Estimated by a model fitted to DFT

ML-r2SCAN+rVV10 gives the H-phase Ti2AlN(0001)/TiO2(101) [P4_2/mnm] interface (remark: this method failed a lab check: work of separation) an ideal work of separation of 3.61 J m⁻².
ML-r2SCAN+rVV10 gives the cubic Laves phase ZrW2(110)/face-centered cubic Ag(100) interface an ideal work of separation of 3.02 J m⁻².
ML-r2SCAN+rVV10 predicts that Pm-3m LaPd3(110) on Pbam Ca2SnO4(010) (remark: this method failed a lab check: work of separation) has an ideal work of separation of 2.58 J m⁻².
ML-r2SCAN+rVV10 predicts that the C49 HfGe2(010)/cubic ScAl3(100) interface has an ideal work of separation of 2.48 J m⁻².
ML-r2SCAN+rVV10 gives the face-centered cubic Rh(100)/monoclinic Ga2O3(100) interface (remark: this method failed a lab check: work of separation) an ideal work of separation of 1.19 J m⁻².
ML-r2SCAN+rVV10 gives Pm-3m ZrRu(100) on Fm-3m HfN(100) an ideal work of separation of 5.48 J m⁻².
ML-r2SCAN+rVV10 gives CuAu(101) on TiSi-ended Ti5Si3(10−11) (Mn5Si3 structure) (remark: this method has passed no lab check, and failed one on pairs that react) an ideal work of separation of 3.16 J m⁻².
ML-r2SCAN+rVV10 gives P63/mmc Ti2AlC(0001) on I4/mmm Ca2ZnN2(110) (remark: this method failed a lab check: work of separation) an ideal work of separation of 3.6 J m⁻².
ML-r2SCAN+rVV10 predicts that the body-centered cubic V(111)/cubic YZn(100) interface has an ideal work of separation of 3.69 J m⁻².
ML-r2SCAN+rVV10 predicts that I4/mcm Mo2B(001) on P4/nmm SmSF(001) (remark: this method failed a lab check: work of separation) has an ideal work of separation of 2.57 J m⁻².
ML-r2SCAN+rVV10 gives the tetragonal ZnGeP2(100)/cubic LiBr(100) interface an ideal work of separation of 0.35 J m⁻².
ML-r2SCAN+rVV10 gives the L12 TmIn3(110)/trirutile ZnSb2O6(100) interface (remark: this method failed a lab check: work of separation) an ideal work of separation of 2.93 J m⁻².